Surrogate-model predictions

Crystal & Case & Theory & Remark & Result \\
\hline
bixbyite In2O3 & Cd replacing an In atom next to a Zr_In substitution & ML-predicted HSE06 & shallow levels aren't counted & +1/0 level relative to the VBM 0.42 eV \\
4H-SiC & Au at a C site paired with F on the C site & surrogate HSE06 & shallow levels aren't counted & +3/+2 ionization level above the VBM 0.25 eV \\